Task: estimate the ML-HSE06 + spin-orbit coupling result for the ZnSe/Al₀.₃₇₅Ga₀.₆₂₅As₀.₀₆₂₅P₀.₉₃₇₅ interface, coherently strained to (110)-oriented GaSb (remark: this method failed a lab check).
Answer: band offset VBM(ZnSe) − VBM(Al₀.₃₇₅Ga₀.₆₂₅As₀.₀₆₂₅P₀.₉₃₇₅) -0.52 eV